At the ML-r2SCAN+rVV10 level, NpP<sub>2</sub>O<sub>6</sub>F<sub>2</sub> (C2/m) shows an effective hole mass of 14 m₀.
At the ML-r2SCAN+rVV10 level, SrCaSb<sub>2</sub>S<sub>6</sub> (P2<sub>1</sub>/c) shows an effective hole mass of 1.1 m₀.
According to ML-DFT-r2SCAN, RbCaZnAs<sub>3</sub>S<sub>7</sub> (R3m) has an effective hole mass of 1.8 m₀.
At the ML-r2SCAN+rVV10 level, Cs2AgIrCl6 (Fm-3m) shows an effective hole mass of 2.1 m₀.
According to ML-r2SCAN+rVV10, KRbAg<sub>2</sub>Ge<sub>2</sub>Br<sub>8</sub> (C222<sub>1</sub>) has an effective hole mass of 0.7 m₀.
According to ML-r2SCAN+U, Ti<sub>3</sub>Tc<sub>4</sub>Pb<sub>3</sub>O<sub>20</sub> (C2/c) has an effective hole mass of 4 m₀.
According to ML-r2SCAN+rVV10, Na<sub>4</sub>Li<sub>3</sub>Th<sub>4</sub>AgBr<sub>24</sub> (Cm) has an effective hole mass of 7 m₀.
At the ML-DFT-r2SCAN level, Gd<sub>2</sub>H<sub>4</sub>Te (R-3m) shows an effective hole mass of 0.3 m₀.
According to ML-r2SCAN+rVV10, Ba<sub>3</sub>Ca<sub>2</sub>MgZnTe<sub>7</sub> (P-1) has an effective hole mass of 0.8 m₀.
According to ML-r2SCAN+U+rVV10, K12Ca3MgCl22 (P1) has an effective hole mass of 18 m₀.
At the ML-r2SCAN+U+rVV10 level, V<sub>2</sub>ZnCl<sub>6</sub> (P4<sub>2</sub>/m) shows an effective hole mass of 23 m₀.
At the ML-r2SCAN+rVV10 level, In<sub>2</sub>SnBr<sub>2</sub>Cl<sub>2</sub> (C2/m) shows an effective hole mass of 0.6 m₀.
According to ML-r2SCAN+rVV10, (H3O)NO3 (R3c) has an effective hole mass of 17 m₀.
At the ML-r2SCAN+rVV10 level, C<sub>4</sub>H<sub>11</sub>NO<sub>2</sub>S (Pmn2<sub>1</sub>) shows an effective hole mass of 8 m₀.
According to ML-DFT-r2SCAN, Ba7PbBe4Ti7O26 (Cm) has an effective hole mass of 3.1 m₀.
At the ML-r2SCAN+rVV10 level, C<sub>14</sub>H<sub>11</sub>N<sub>3</sub>O (C2) shows an effective hole mass of 7 m₀.
At the ML-DFT-r2SCAN level, SrP<sub>8</sub> (Cm) shows an effective hole mass of 0.9 m₀.
According to ML-DFT-r2SCAN, Cu<sub>2</sub>MnSnSe<sub>3</sub>S (Cm) has an effective hole mass of 1.0 m₀.
At the ML-r2SCAN+rVV10 level, Rb<sub>8</sub>As<sub>2</sub>Te (Immm) shows an effective hole mass of 2.9 m₀.
At the ML-HSE06 with spin-orbit coupling where it matters, averaged at 300 K, over all directions level, In<sub>2</sub>NiS<sub>4</sub> (I4/m) shows an avg. m<sub>h</sub>* at the HSE06 level of 2.1 m₀.
At the ML-DFT-r2SCAN level, Er(ClO4)3 (P63/m) shows an effective hole mass of 13 m₀.
According to ML-r2SCAN+rVV10, RbAuSe<sub>2</sub> (I4/mcm) has an effective hole mass of 1.2 m₀.
According to ML-DFT-r2SCAN, Sb<sub>3</sub>SiSe<sub>6</sub> (R3) has an effective hole mass of 1.0 m₀.
At the ML-r2SCAN+rVV10 level, Ba<sub>6</sub>MgPoH<sub>12</sub>Pt<sub>3</sub> (Pnma) shows an effective hole mass of 1.4 m₀.